Machine-learning estimates, not calculations

## monoclinic HfO2, Se on O's site next to interstitial H
ML-predicted HSE06 results
remark: shallow levels aren't counted
+3/+1 ionization level above the VBM: 1.64 eV